Surrogate-model predictions

SrS(100) with a LiI(100) overlayer | surrogate r²SCAN+rVV10 | ideal work of separation (W_sep) 0.66 J m-2
NdOCl(001) with a PdCoO2(0001) overlayer | surrogate r²SCAN+rVV10 (remark: this method failed a lab check: work of separation) | ideal work of separation (W_sep) 1.08 J m-2
Fm-3m Pd(100) on Fm-3m RbI(100) | surrogate r²SCAN+rVV10 (remark: this method failed a lab check: work of separation) | ideal work of separation (W_sep) 0.74 J m-2
Ru(10-10) with a TaNi2(110) overlayer | surrogate r²SCAN+rVV10 | ideal work of separation (W_sep) 5.8 J m-2
CuAu3(111) with a ScRh3(110) overlayer | surrogate r²SCAN+rVV10 | ideal work of separation (W_sep) 3.04 J m-2
Fm-3m SnF3(110) on Pbca HfO2(010) | surrogate r²SCAN+rVV10 | ideal work of separation (W_sep) 1.45 J m-2
Pm-3m YZn(100) on I4/mmm Y2BiO2(103) | surrogate r²SCAN+rVV10 | ideal work of separation (W_sep) 1.83 J m-2
MgB2(10-10) with a BaNb4O6(100) overlayer | surrogate r²SCAN+rVV10 | ideal work of separation (W_sep) 3.78 J m-2